# Learned estimates of DFT results for known or invented materials

ML-r²SCAN+rVV10 gives Fm-3m YSb(100) on Pm-3m HoMg(100), fit 3 a V_CPD of 1.00 eV.

ML-r²SCAN+rVV10 gives CdScInBr6 [P312, #149] a hole effective mass in the ab plane of 0.99 m₀.

ML-r²SCAN+rVV10 predicts that amorphous Si70Ge25Al5 oxide (remark: a learned potential made the glass) has a mean number of nearest neighbours around a cation of 4.00.

ML-r²SCAN predicts that ZnCu3O4 [Cmmm, #65] has a phonon contribution to the Helmholtz free energy (T = 1000 K) of -260 meV/atom.